Estimated by a model fitted to DFT

| formula | method | work of separation [J/m²] |
|---|---|---|
| ThTe(111) deposited on Ti₃Se₄(10-10) | surrogate r²SCAN+rVV10 | 2 |